Neural-network predictions for possibly hypothetical materials.

amorphous 79.5SiO2–13.9B2O3–6.6La2O3 (mol%) | ML-r²SCAN+rVV10 (remark: a learned potential made the glass) | density ρ: 2.68 g/cc
orthorhombic Co2GdB6 [No. 71] | ML-r2SCAN meta-GGA | formation energy: -0.43 eV per atom
orthorhombic Mo2HfO5 [No. 63] | ML-r2SCAN meta-GGA | isotropic average of the lattice thermal conductivity tensor at room temperature without isotopic disorder (phonon Boltzmann equation, r2SCAN meta-GGA): 14.3 W/mK
As2Se3 [C2/m], interstitial H, in the growth that favours it most | ML-r²SCAN+rVV10 with HSE06 band edges (remark: further charges may be stable) | formation energy with the Fermi level at midgap: 1.31 eV